Calculated results with some random noise added

compound	space group	system	functional	remark	result
HfO2	Pca21	1NN complex of the C_O substitutional defect with the Si_Hf substitutional defect	approximate HSE06	-	position of the +4/+2 level above the VBM 2.81 eV
4H-SiC	-	Mg replacing a Si atom beside B at a Si site	approximate HSE06	B_Si–Mg_Si can rearrange into a lower defect	E(-1/-2) − E_VBM 0.87 eV